ordered Cd0.5Mg0.5Se2C2N2 (#82) by ML-r2SCAN meta-GGA => hole mass (along c) 7 m_e
Li7H8SrO7 (#154) by ML-r2SCAN+rVV10 => hole mass (along c) 7 m_e
Ar2K3Bi3Se4S6 (#43) by ML-r2SCAN+rVV10 => hole mass (along c) 1.1 m_e
Fe3CoO6 (#148) by ML-r2SCAN meta-GGA => hole mass (along c) 5 m_e
ordered Mg0.5Zn0.5BeSe2 (#31) by ML-r2SCAN meta-GGA => hole mass (along c) 1.3 m_e
CoGeTeSe3S7 (I222) by ML-r2SCAN+rVV10 => hole mass (along c) 4 m_e
K3Fe(OH)6 (#167) by ML-r2SCAN+U => hole mass (along c) 13 m_e
Nd4InSn2I11 (#164) by ML-r2SCAN+rVV10 => hole mass (along c) 2.6 m_e
KCs2ScCl6 (R3) by ML-r2SCAN+rVV10 => hole mass (along c) 11 m_e
La2GeTaN5 (Cmc21) by ML-r2SCAN meta-GGA => hole mass (along c) 1.3 m_e
Hg3Ta4O12 (R3) by ML-r2SCAN meta-GGA => hole mass (along c) 3 m_e
LiYTe2 (#59) by ML-r2SCAN+rVV10 => hole mass (along c) 0.8 m_e
BaSn2S4 (#62) by ML-r2SCAN+rVV10 => hole mass (along c) 2.4 m_e
Sr2In3Co2SbF14 (P21/c) by ML-r2SCAN+U => hole mass (along c) 4 m_e
CdZnSi2As4 (I-4) by ML-r2SCAN meta-GGA => hole mass (along c) 0.27 m_e
Tl4SbAsO7 (P6/mcc) by ML-r2SCAN meta-GGA => hole mass (along c) 1.2 m_e
SrLaTiCuO6 (#19) by ML-r2SCAN+U => hole mass (along c) 2.2 m_e
Ag2HgSiSe2S2 (#5) by ML-r2SCAN meta-GGA => hole mass (along c) 1.4 m_e
In2SnWO8 (Cmmm) by ML-r2SCAN meta-GGA => hole mass (along c) 2.1 m_e
Si2B11P (Cm) by ML-r2SCAN+rVV10 => hole mass (along c) 0.7 m_e
Rb2KGaAs2 (#72) by ML-r2SCAN+rVV10 => hole mass (along c) 1.0 m_e
Gd6PuUO14 (#63) by ML-r2SCAN meta-GGA => hole mass (along c) 6 m_e
ordered Ca2Zr0.25Ti0.75S4 (#55) by ML-r2SCAN meta-GGA => hole mass (along c) 1.1 m_e
SrMgSe2 (Pnma) by ML-r2SCAN+rVV10 => hole mass (along c) 1.2 m_e
VGa18W2O34 (#12) by ML-r2SCAN meta-GGA => hole mass (along c) 18 m_e
Sc2SeO6 (#150) by ML-r2SCAN meta-GGA => hole mass (along c) 6 m_e
La6SrCl11 (#12) by ML-r2SCAN+rVV10 => hole mass (along c) 2.9 m_e
ordered Sr1.5Ca1.5PbO4 (#160) by ML-r2SCAN meta-GGA => hole mass (along c) 2.0 m_e
YSeF (#194) by ML-r2SCAN+rVV10 => hole mass (along c) 1.4 m_e
CrHg3I6Cl3 (#10) by ML-r2SCAN+U+rVV10 => hole mass (along c) 2.6 m_e
P2O2Se2S (#166) by ML-r2SCAN+rVV10 => hole mass (along c) 5 m_e
Na2GaNb2N5 (#156) by ML-r2SCAN meta-GGA => hole mass (along c) 7 m_e